Please note that all values here are machine-learned estimates of the indicated method's results, not actual calculations or measurements. Some random noise has been added.

Estimated r2SCAN meta-GGA | Al (001) on corundum-structured Al₂O₃ (0001) with C at 8.2 atoms per nm² trapped beneath the film (remark: not checked against measurements) | interfacial work of separation (both surfaces relaxed, impurity retained by the one that binds it more strongly) | about 1.0 J/m²
Based on estimated r²SCAN+rVV10, the work of separation for the Ru (0001)-on-PbO (001) interface carrying O at 3.2 atoms per nm² (remark: this method failed a lab check: a work of adhesion's change between two substrates) is estimated at about 0.94 J/m².
Entry for Al (111) on SnO₂ (110) with 0.33 ML of N where the two meet (remark: this method failed a lab check: a work of adhesion's change between two substrates): estimated r²SCAN+rVV10 separation energy per unit area (after relaxation, impurity kept on the side that minimizes the energy) = 2.3 J/m².
Estimated r²SCAN+rVV10 puts the relaxed film-substrate work of separation for the Cd (0001)/B-terminated AlB₂ (0001) interface with P at an areal density of 7.4 nm^-2 (remark: this method has passed no lab check, and failed one on pairs that react) at 0.5 J/m².
Estimated interfacial work of separation (both surfaces relaxed, impurity retained by the one that binds it more strongly) for a film of Au (001) on VB (111) with F at 11.4 atoms per nm² at the interface (remark: not checked against measurements) (estimated r2SCAN meta-GGA): 0.0 J/m².
The estimated r2SCAN meta-GGA value of the work of separation (relaxed, with the impurity staying on whichever surface gives the lower energy) for a film of Cu (111) on N-terminated tungsten carbide-structured TaN (101̄2) with 5.8 F atoms per square nanometre at the interface (remark: not checked against measurements) is about 0.1 J/m².
At the estimated r2SCAN meta-GGA level, the relaxed film-substrate work of separation for a film of Be (0001) on B-terminated NbB₂ (0001) with 1.0e15 B atoms per square centimetre at the interface (remark: not checked against measurements) is about 2.0 J/m².
With estimated r²SCAN+rVV10, the film-substrate work of separation (including relaxation, with the impurity remaining on the surface where it is more stable) for a layer of Co (0001) on a substrate of Mo₂C (101) with 11.8 Al atoms per square nanometre sandwiched between them (remark: this method has passed no lab check, and failed one on pairs that react) is 3.0 J/m².
In this work, the work of separation (relaxed separated slabs minus the joined interface, per unit area, with the impurity on its preferred side) for Co (0001) deposited over Cl at an areal density of 9.5 nm^-2 on LiF (001) (remark: not checked against measurements) at the estimated r2SCAN meta-GGA level is about 0.01 J/m².
This section concerns the Ta (110)/TiN (110) stack with 7.9e14 N atoms per square centimetre between the layers (remark: this method has passed no lab check, and failed one on pairs that react), whose work of separation in estimated r²SCAN+rVV10 is 2.99 J/m².
For the work of separation after relaxation of Tl (0001)/β-gallia-structured Ga₂O₃ (100) with F at a coverage of 1.14 ML between film and substrate (remark: not checked against measurements), estimated r2SCAN meta-GGA yields about 0.5 J/m².
In this work, the relaxed work of separation (cost per unit area of detaching the film, with the impurity on the more favourable face) for the In (101)-on-Mo-terminated Mo₂B (001) interface carrying an amount of N equivalent to 1.25 ML (remark: this method has passed no lab check, and failed one on pairs that react) at the estimated r²SCAN+rVV10 level is about 1.3 J/m².
The estimated r2SCAN meta-GGA prediction for the relaxed separation work of the Na (110)-on-B-terminated MoB₂ (0001) interface carrying an amount of C equivalent to 0.83 ML (remark: not checked against measurements) is 1.5 J/m².
This section concerns Ir (001) on Li₂SiO₃ (100) with an amount of N equivalent to 0.30 ML trapped beneath the film (remark: this method failed a lab check: a work of adhesion's change between two substrates), whose relaxed separation work in estimated r²SCAN+rVV10 is 0.79 J/m².
This section concerns the Sb (0001)/CoSi₂ (110) stack with B at a dose of 7.5e14 cm^-2 between the layers (remark: not checked against measurements), whose impurity-modified work of separation in estimated r2SCAN meta-GGA is 0.6 J/m².
